Machine-learning estimates, not calculations

{"compound": "monoclinic HfO2", "system": "complex of a W_Hf substitution and a Cr interstitial", "method": "ML-HSE06", "remark": "shallow levels aren't counted", "+3/+2 level below the conduction band minimum [eV]": 3.23}